Machine-learning estimates for known or invented materials (not calculations)

lanthanum indate (space group I4/mmm), (100) face by ML-r2SCAN+rVV10 → E_vac − E_VBM 5.82 eV